# Surrogate-model predictions

We ran ML-DFT (r2SCAN) on monoclinic Nd₂Cr₂C₃ [C2/m] and found that its plasma energy ħω_p is 2.19 eV. When amorphous K₂O–MgO–Nb₂O₅ (38.7 mol% K₂O, 59.2 mol% MgO, 2.1 mol% Nb₂O₅) is calculated with ML-DFT (r2SCAN) (remark: a learned potential made the glass), the static dielectric constant ε0 is 9.8. We ran ML-DFT (r2SCAN) on a (001)-oriented surface of tetragonal Sc₂Ir₅HfB₂ [P4/mbm] and found that its work function Φ is 3.63 eV. We ran ML-DFT (r2SCAN) on orthorhombic TiAu₆Sb [Fmmm] and found that its estimated band-gap energy is 0.00 eV. We ran ML-DFT (r2SCAN) on a (101)-oriented surface of triclinic Hf₂MgZn₈Bi [P1] and found that its surface energy is 1.07 J/m². When P vacancy in MgP4Te [Pc] (in the growth that favours it most) is calculated with ML-r2SCAN+rVV10 with HSE06 band edges (remark: further charges may be stable), the E_form (EF at midgap) is 1.45 eV. When ZrCu5 on Ge(110) is calculated with ML-DFT (r2SCAN), the specific interfacial energy is 0.48 J/m². We ran ML-DFT (r2SCAN) on Ta4Cu4Mo3WO24 [Pnma] and found that its directionally averaged lattice thermal conductivity κl at 300 K for a monoisotopic composition (Peierls–Boltzmann equation, r2SCAN) is 1.13 W/mK. We ran ML-DFT (r2SCAN) on V_O (q = 0) in monoclinic Ta₃NbO₄(SbO₄)₄ [P2₁] (μ_O at the O-rich limit) and found that its defect formation enthalpy ΔHf is 2.38 eV. When monoclinic Zn₃SnO₂F₆ [P2/m] is calculated with ML-r2SCAN+rVV10, the shear modulus G is 38.3 GPa. We ran ML-DFT (r2SCAN) on a (110)-oriented surface of tetragonal Al₂ZnGe₄N₈ [I-42m] and found that its VBM depth below vacuum is 5.87 eV. We ran ML-DFT (r2SCAN) on a single Rb ↔ Tc site swap in trigonal Rb₂TcF₆ [P-3m1] (charge: 0) and found that its formation energy of a close antisite pair is 6.08 eV.